ErZn$_{12}$/β-Ga$_2$O$_3$(001) / ML-r²SCAN with HSE06 band edges (remark: this method failed a lab check; 4f levels left out) / electron barrier 0.21 eV
GaIn$_2$Sb$_3$ (I$\bar{4}$m2), Sb$_\text{i}$ migration, path: the easiest / ML-r²SCAN+rVV10 on a learned potential's paths / migration barrier 0.34 eV